Calculated results with some random noise added

According to approximate HSE06, Hf on In's site next to a vacancy of O in bixbyite In2O3 [Ia-3] has a binding energy (positive if they attract) (Hf_In(+1) + v_O(+2) → Hf_In–v_O(+3)) of -1.11 eV.
According to approximate HSE06, the Sn_Si-V_Si pair in silicon (remark: the host may rearrange around v_Si(-2)) has a binding energy for E_F pinned at the conduction band's bottom of 1.41 eV.
According to approximate r2SCAN, diffusing F interstitials [-1] in HfO2 (polar orthorhombic) has a rate-limiting migration barrier (along [1 0 0]) of 0.72 eV.
According to approximate HSE06, the B_Si-V_Si complex in 3C-SiC (remark: B_Si–v_Si(0) can rearrange into a lower defect; B_Si–v_Si can rearrange into a lower defect; v_Si can rearrange into a lower defect) has a binding energy (positive if they attract) (between neutral defects) of 0.88 eV.
According to approximate HSE06, N on O's site next to Nb on Sn's site in rutile SnO2 [P42/mnm] (remark: N_O–Nb_Sn(+6) may not be converged; the host may rearrange around N_O–Nb_Sn(+6)) has a transition level above valence band (+6/+1) of 0.54 eV.
At the approximate HSE06 level, Ca on Ga's site next to Mn on Ga's site in hexagonal GaN shows a -1/-2 thermodynamic level (from VBM) of 2.39 eV.
According to approximate HSE06, N on O's site next to Si on Zn's site in wurtzite ZnO [P63mc] has a pair binding energy for a Fermi level at the conduction band's bottom of 1.52 eV.
At the approximate HSE06 level, mobile interstitial Ta, q = +2 in BN [F-43m] (zinc-blende, unpaired electrons: 1) shows a hopping barrier for long-range diffusion (in all three dimensions) of 2.43 eV.